Estimates, from a fitted model

# ML-estimated bulk modulus B [GPa]; ML-estimated highest phonon frequency [cm⁻¹]; ML-estimated volume per atom [Å^3]; ML-estimated Debye temperature [K]; ML-estimated shear modulus [GPa]
BiCuSiO is 55, 720, 18.64, 190, 22.1
HfTe is 107, 180, 22.9, 280, 63
SnCdCs2 is 12.4, 150, 45.0, 110, 6.2
HoAlCu0.6Ag1.4 is 91, 240, 18.61, 240, 32.3
Fe4Sc3HoO12 is 187, 690, 10.88, 570, 83
Si0.85Ge0.15O is 59, 980, 14.94, 510, 42.7
CdMnSe2 is 51, 210, 26.5, 190, 14.3
CuFe2Sr6Ge5O20 is 90, 880, 14.90, 380, 33.5
Ba3GaLa3O9 is 103, 640, 16.98, 340, 48.8
Fe3P0.38S0.62 is 146, 460, 12.13, 350, 55
GaHoO3 is 188, 690, 11.61, 500, 89
Mn2.43Fe0.47Ca0.036Mg0.084Al1.98Si3O12 is 178, 1000, 9.82, 720, 95
MgBr2O6 is 21.3, 900, 14.64, 280, 17.0
SiVNi2 is 194, 310, 11.58, 330, 57
V6N5O is 253, 570, 9.42, 660, 134
Mg0.85Fe0.15O is 163, 550, 9.56, 820, 111
B4N [R-3m] is 219, 1300, 7.19, 1400, 212
rubidium tribromide is 8.1, 240, 35.4, 110, 4.33
BaRbF3 is 38.0, 290, 22.0, 240, 17.4
Cr5Si2 is 175, 430, 11.84, 700, 140
Mn5Si0.31B2P0.69 is 168, 670, 10.09, 580, 115
Ta0.95Re0.05 is 210, 200, 17.89, 270, 77
GeBr2O6 is 25.1, 830, 15.19, 260, 17.9
BiHoO3 is 87, 610, 15.08, 290, 45.1